(10-1) monoclinic Ge6C3O2 surface (space group #12) by ML-DFT (r2SCAN) -> WF 4.84 eV
rhombohedral Hf6Pd2CuGa3 (space group #166) by ML-DFT (r2SCAN) -> compression modulus 137 GPa
trigonal Ag2GaCrO4 (space group #164) by ML-r2SCAN+U -> electron band mass 0.51 m0
glassy Si0.55Mg0.41La0.04O1.367N0.135 by an ML model of a learned potential -> mass density 2.84 g/cc
(104) tetragonal PtO2 surface (space group #92) by ML-r2SCAN+rVV10 -> ionization potential (IP) 6.77 eV
(0001) hexagonal LaMg3P3 surface (space group #194) by an ML model of the study of adsorption in HSE06 (starting from r2SCAN+rVV10's structures) -> energy of oxygen adsorption with the Heyd–Scuseria–Ernzerhof (HSE06) functional 0.92 eV
ZrMo2(111) (Fd-3m) on top of ZnO(0001)B (P63mc), fit 2 by ML-r2SCAN+rVV10 (remark: this method failed a lab check) -> work of separation per unit area 4.43 J/m²
AgRe deposited on a-ZrO2 by ML-DFT (r2SCAN) (remark: a learned potential made the glass; this method failed a lab check) -> EWF 4.00 eV
(010) monoclinic Ag2MnSe3S surface (space group #7) by ML-r2SCAN+rVV10 -> surface energy per unit area 0.44 J/m²
Mn4Ga11 (space group P-1), Ga and Mn on each other's sites, charge: 0 by ML-DFT (r2SCAN) -> E_f (close antisite pair) 1.17 eV
glassy Si0.51Ti0.49ON0.667 by ML-DFT (r2SCAN) (remark: a learned potential made the glass) -> predicted band gap including tail states 1.91 eV
monoclinic Sr2ZnBiN (space group #11) by ML-r2SCAN+rVV10 (remark: without LO-TO splitting) -> top zone-centre optical mode 609 cm-1
orthorhombic Li3Mg4Al3 (space group #47) by ML-DFT (r2SCAN) -> predicted band gap 0.00 eV
glassy Si0.6In0.4O0.938N0.575 by ML-r2SCAN+rVV10 (remark: a learned potential made the glass) -> mass density 4.45 g/cc
(11-24) trigonal TlSb(PO4)2 surface (space group #147), from the bulk band edges by ML-hybrid DFT (HSE06) -> ionization potential (IP) 8.94 eV
triclinic C16H18Br2O (space group #2) by ML-r2SCAN+rVV10 -> electron band mass 6.2 m0
cubic ZnMg2S4 (space group #227), Mg_Zn + Zn_Mg antisite pair, charge: 0 by ML-DFT (r2SCAN) -> E_f (close antisite pair) 0.01 eV
orthorhombic ordered KI0.75Cl0.25 (space group #65) by ML-r2SCAN+rVV10 -> electron band mass 0.38 m0
film of Mo(110) on Li-terminated LiAlO2(101) by ML-r2SCAN+rVV10 with HSE06 band edges -> ΦBn 1.94 eV
monoclinic Cd4AlPTe4 (space group #4), Cd_Al + Al_Cd antisite pair, charge: 0 by ML-r2SCAN+rVV10 -> E_f (close antisite pair) 0.66 eV
Be4B on InAlP2(001) by ML-r2SCAN with HSE06 band edges (remark: this method failed a lab check) -> ΦBn 0.88 eV
melt-quenched amorphous W56Hf35In9 by ML-r2SCAN with HSE06's shift (remark: a learned potential made the glass; this method failed a lab check) -> predicted Tauc gap 2.70 eV
monoclinic Pd2Zn (space group #10) by ML-DFT (r2SCAN) -> predicted band gap 0.00 eV
glassy 63BaO·37HfO2 by ML-r2SCAN+rVV10 (remark: a learned potential made the glass) -> elastic modulus 55 GPa